Approximate values from a learned model (not calculations).

Calculations on orthorhombic HoLa<sub>2</sub>NOS<sub>2</sub> (space group Pmn2<sub>1</sub>) with ML-DFT (r2SCAN) yield an integrated molar absorption coefficient of the strongest IR band of 1328 km/mol.
With ML-DFT (r2SCAN), we obtain for KH2AsO4 (space group Fdd2) an integrated molar absorption coefficient of the strongest IR band of 3387 km/mol.
With ML-r2SCAN+rVV10 and r2SCAN, we obtain for tetragonal Ba<sub>3</sub>CaSnTe<sub>6</sub> (space group P-4m2) an integrated molar absorption coefficient of the strongest IR band of 489 km/mol.
Calculations on rhombohedral AgSeTeY (space group R-3m) with ML-r2SCAN+rVV10 and r2SCAN yield an integrated molar absorption coefficient of the strongest IR band of 469 km/mol.
With ML-DFT (r2SCAN), we obtain for orthorhombic AlAsSZn (space group Pca2<sub>1</sub>) an integrated molar absorption coefficient of the strongest IR band of 301 km/mol.
With ML-DFT (r2SCAN), we obtain for orthorhombic Bi<sub>2</sub>O<sub>9</sub>RaTa<sub>2</sub> (space group Cmc2<sub>1</sub>) an integrated molar absorption coefficient of the strongest IR band of 3125 km/mol.
With ML-DFT (r2SCAN), we obtain for ZnLa2O4 (space group I41/a) an integrated molar absorption coefficient of the strongest IR band of 1415 km/mol.
Calculations on monoclinic MgNd<sub>2</sub>O<sub>6</sub>Sn (space group P2<sub>1</sub>/c) with ML-DFT (r2SCAN) yield an integrated molar absorption coefficient of the strongest IR band of 930 km/mol.
With ML-DFT (r2SCAN), we obtain for YMgO2F (space group P4mm) an integrated molar absorption coefficient of the strongest IR band of 1268 km/mol.
Calculations on orthorhombic O<sub>3</sub>Rb<sub>2</sub>Sc (space group Cmce) with ML-r2SCAN+U and HSE06 yield an integrated molar absorption coefficient of the strongest IR band of 784 km/mol.
With ML-PBEsol+U, we obtain for monoclinic BaF<sub>4</sub>Ge (space group P2<sub>1</sub>/c) an integrated molar absorption coefficient of the strongest IR band of 287 km/mol.
With ML-DFT (r2SCAN), we obtain for C6O3N6 (space group P21) an integrated molar absorption coefficient of the strongest IR band of 1024 km/mol.
With ML-DFT (r2SCAN), we obtain for orthorhombic Bi<sub>3</sub>O<sub>18</sub>Ta<sub>3</sub>Y<sub>4</sub> (space group Pnma) an integrated molar absorption coefficient of the strongest IR band of 3660 km/mol.
With ML-r2SCAN and HSE06, we obtain for monoclinic As<sub>6</sub>Cs<sub>3</sub>S<sub>14</sub>Se<sub>7</sub>V<sub>3</sub> (space group P2<sub>1</sub>) an integrated molar absorption coefficient of the strongest IR band of 546 km/mol.
With ML-r2SCAN+U and HSE06, we obtain for monoclinic Cs<sub>2</sub>F<sub>6</sub>MnRb (space group C2/m) an integrated molar absorption coefficient of the strongest IR band of 552 km/mol.
Calculations on tetragonal AlLa<sub>2</sub>NO<sub>3</sub> (space group I4mm) with ML-DFT (r2SCAN) yield an integrated molar absorption coefficient of the strongest IR band of 2442 km/mol.
Calculations on orthorhombic Ba<sub>3</sub>S<sub>2</sub>Se (space group Immm) with ML-r2SCAN+rVV10 and r2SCAN yield an integrated molar absorption coefficient of the strongest IR band of 462 km/mol.
Calculations on cubic CdDy<sub>2</sub>O<sub>4</sub> (space group Fd-3m) with ML-r2SCAN+rVV10 and r2SCAN yield an integrated molar absorption coefficient of the strongest IR band of 3521 km/mol.
With ML-r2SCAN+rVV10 and r2SCAN, we obtain for orthorhombic AgLaMgTe<sub>3</sub> (space group Cmcm) an integrated molar absorption coefficient of the strongest IR band of 472 km/mol.
With ML-r2SCAN and HSE06, we obtain for monoclinic MnSc<sub>2</sub>Se<sub>4</sub> (space group C2/m) an integrated molar absorption coefficient of the strongest IR band of 894 km/mol.
With ML-DFT (r2SCAN), we obtain for orthorhombic AcGaO<sub>3</sub> (space group Pnma) an integrated molar absorption coefficient of the strongest IR band of 769 km/mol.
Calculations on triclinic FeGe<sub>2</sub>O<sub>24</sub>P<sub>6</sub>Ti<sub>3</sub> (space group P1) with ML-r2SCAN+U and HSE06 yield an integrated molar absorption coefficient of the strongest IR band of 4644 km/mol.
Calculations on trigonal O<sub>14</sub>Sc<sub>3</sub>Si<sub>2</sub>Sr<sub>3</sub>Ta (space group P321) with ML-DFT (r2SCAN) yield an integrated molar absorption coefficient of the strongest IR band of 2984 km/mol.
With ML-DFT (r2SCAN), we obtain for pyrochlore neodymium tin oxide an integrated molar absorption coefficient of the strongest IR band of 4265 km/mol.
With ML-DFT (r2SCAN), we obtain for hexagonal BO<sub>3</sub>SbSr<sub>3</sub> (space group P6<sub>3</sub>/mmc) an integrated molar absorption coefficient of the strongest IR band of 3560 km/mol.
Calculations on BaCd2GaO4F (space group I4/mcm) with ML-DFT (r2SCAN) yield an integrated molar absorption coefficient of the strongest IR band of 1162 km/mol.
Calculations on triclinic O<sub>5</sub>Sb<sub>2</sub>Sr (space group P-1) with ML-DFT (r2SCAN) yield an integrated molar absorption coefficient of the strongest IR band of 892 km/mol.
Calculations on monoclinic Bi<sub>5</sub>FrO<sub>16</sub>S<sub>2</sub>Sr<sub>2</sub> (space group C2/m) with ML-DFT (r2SCAN) yield an integrated molar absorption coefficient of the strongest IR band of 3344 km/mol.
Calculations on orthorhombic N<sub>3</sub>NbO<sub>2</sub>ScTa (space group Cmc2<sub>1</sub>) with ML-DFT (r2SCAN) yield an integrated molar absorption coefficient of the strongest IR band of 4233 km/mol.
Calculations on rhombohedral As<sub>6</sub>O<sub>24</sub>ZnZr<sub>4</sub> (space group R-3) with ML-DFT (r2SCAN) yield an integrated molar absorption coefficient of the strongest IR band of 8332 km/mol.
With ML-DFT (r2SCAN), we obtain for Hg2Mg5Si8O22F2 (space group C2/m) an integrated molar absorption coefficient of the strongest IR band of 3631 km/mol.
With ML-DFT (r2SCAN), we obtain for SrCaSi2P4 (space group I-4) an integrated molar absorption coefficient of the strongest IR band of 1440 km/mol.